Estimates from a network trained on simulations for known or invented materials (not calculations).

Formula, Symmetry, System, Functional, Remark, Result
RaAg2O2, "I4_1/amd, No. 141", nitrogen-for-oxygen substitution (N_{O}), ML-HSE06, further charges may be stable, (-/0) CTL above the VBM 1.50 eV
SrMgS2, "P2_1/c, No. 14", -, ML-HSE06, -, estimated electronic band gap 3.83 eV